# Approximate values from a learned model for possibly hypothetical materials (not simulated directly)

[ML-r2SCAN+rVV10 with HSE06 band edges] zirconium (0001) bonded to diamond-structured carbon (110): electron barrier = 4.17 eV
[ML-r2SCAN+rVV10 with HSE06 band edges] hafnium (0001) bonded to yttrium fluoride (001): electron barrier = 3.13 eV
[ML-r2SCAN+rVV10 with HSE06 band edges] Pt(001) on LiAlO2(100) (γ-LiAlO2 structure): electron barrier = 3.06 eV
[ML-r2SCAN+rVV10 with HSE06 band edges] lithium (110) bonded to Al-terminated lithium aluminate (101): electron barrier = 1.81 eV
[ML-r2SCAN+rVV10 with HSE06 band edges] molybdenum (110) bonded to hafnium silicate (101): electron barrier = 2.97 eV
[ML-r2SCAN+rVV10 with HSE06 band edges] CuPd(110) on MgWO4(010) (wolframite structure): electron barrier = 1.14 eV
[ML-r2SCAN+rVV10 with HSE06 band edges] palladium (111) bonded to tetragonal zirconia-structured hafnium oxide (101): electron barrier = 3.03 eV
[ML-r2SCAN+rVV10 with HSE06 band edges] chromium (110) bonded to thorium dioxide (110): electron barrier = 2.03 eV
[ML-r2SCAN+rVV10 with HSE06 band edges] Au(001) on Hf-ended SrHfO3(010) (orthorhombic perovskite structure): electron barrier = 3.12 eV
[ML-r2SCAN+rVV10 with HSE06 band edges] scandium trialuminide (111) bonded to tetragonal zirconia-structured zirconia (001): electron barrier = 0.97 eV
[ML-r2SCAN+rVV10 with HSE06 band edges] silver (001) bonded to calcium tungstate (001): electron barrier = 0.98 eV
[ML-r2SCAN+rVV10 with HSE06 band edges] strontium (001) bonded to calcium molybdate (001): electron barrier = 0.31 eV
[ML-r2SCAN+rVV10 with HSE06 band edges] CuPd (110) bonded to tantalum pentoxide (100): electron barrier = 0.86 eV
[ML-r2SCAN+rVV10 with HSE06 band edges] indium (101) bonded to yttrium orthoaluminate (001): electron barrier = 3.24 eV
[ML-r2SCAN+rVV10 with HSE06 band edges] indium (101) bonded to layered boron nitride-structured boron nitride (0001): electron barrier = 2.68 eV
[ML-r2SCAN+rVV10 with HSE06 band edges] rhenium (0001) bonded to barium tungstate (001): electron barrier = 1.95 eV
[ML-r2SCAN+rVV10 with HSE06 band edges] scandium (0001) bonded to lithium fluoride (001): electron barrier = 4.19 eV
[ML-r2SCAN+rVV10 with HSE06 band edges] molybdenum (110) bonded to zinc aluminate (001): electron barrier = 2.20 eV
[ML-r2SCAN+rVV10 with HSE06 band edges] Cu3Au (111) bonded to beryllium oxide (10−10): electron barrier = 5.48 eV
[ML-r2SCAN+rVV10 with HSE06 band edges] vanadium (110) bonded to lanthanum aluminate (10−10): electron barrier = 1.37 eV
[ML-r2SCAN+rVV10 with HSE06 band edges] calcium (111) bonded to beryllium aluminate (100): electron barrier = 3.52 eV
[ML-r2SCAN+rVV10 with HSE06 band edges] nickel (001) bonded to tantalum(V) nitride (110): electron barrier = 0.52 eV
[ML-r2SCAN+rVV10 with HSE06 band edges] tin (100) bonded to Hf-terminated strontium hafnate (101): electron barrier = 2.40 eV
[ML-r2SCAN+rVV10 with HSE06 band edges] antimony (0001) bonded to tantalum(V) nitride (110): electron barrier = 0.56 eV